Estimates from a network trained on simulations for possibly hypothetical materials (not simulated directly).

We ran ML-HSE06 hybrid DFT on a (10-14)-oriented Sr3Ga2HfO8 surface (space group P-3m1, trigonal) (from the bulk band edges) and found that its ionization energy is 6.1 eV. When Na2Cr2Cu4O7 (space group I-4, tetragonal) is calculated with ML-r2SCAN+U, the hole mass is 5 m_e. When Rb2NaNiF6 (space group I4/mmm, tetragonal) is calculated with ML-r2SCAN+U, the shear modulus is 26 GPa. We ran ML-r2SCAN+rVV10 on amorphous Si0.64B0.23Al0.13O0.59N0.82 (remark: a learned potential made the glass) and found that its formation energy is -1.7 eV/atom. We ran ML-r2SCAN meta-GGA on silver dissolved at low concentration in manganese (Mn) (space group Im-3m, cubic) and found that its heat of solution from its element is 0.7 eV. When HfCoB (space group Imma) is calculated with ML-r2SCAN meta-GGA, the phonon-limited resistivity at 300 K is 29 μΩ cm. When the ML WSe2/a-Er2Mg2O5 interface is calculated with ML-r2SCAN with hybrid band edges (remark: a learned potential made the glass; this method failed a lab check; 4f levels left out), the electron barrier is 2.5 eV. We ran ML-r2SCAN meta-GGA on Y24Al7WO48 (space group P1, triclinic) (remark: without LO-TO splitting) and found that its highest zone-center phonon is 754 cm⁻¹. We ran ML-r2SCAN+rVV10 on the interface between Ir (111) and Ti-terminated Ti2SC (0001) (211 MAX type) (remark: this method failed a lab check) and found that its work of separation is 6.0 J/m². When Cs10Ag3H2Se2I17 (space group Pc, monoclinic) is calculated with ML-r2SCAN+rVV10, the hole mass is 4 m_e. We ran ML-PBEsol with spin–orbit coupling on AlB3 (space group R-3m, rhombohedral) and found that its phonon-limited resistivity at 300 K is 17 μΩ cm. When amorphous SiO2/HfO2 with an oxide layer of 50% Tb and 50% Bi is calculated with ML-r2SCAN meta-GGA (remark: a learned potential made the glass; this method failed a lab check; the HfO2 is largely crystalline), the threshold shift is -0.59 V. We ran ML-r2SCAN+rVV10 with HSE06 band edges on F-43m ZnS(110) on P-4m2 InGaP2(100) [zincblende (110)] and found that its valence offset (film less substrate) is -1.1 eV. We ran ML-r2SCAN meta-GGA on SrGeP2 (space group I-42d) and found that its electronic permittivity by r2SCAN is 9. We ran ML-r2SCAN+D3 on amorphous Si7As35Te51S7 (at.%) (remark: a learned potential made the glass) and found that its formation energy is 0.1 eV/atom. When Ra3CrZr2O9 (space group C2/m, monoclinic) is calculated with ML-r2SCAN+U and HSE06, the static dielectric constant is 58.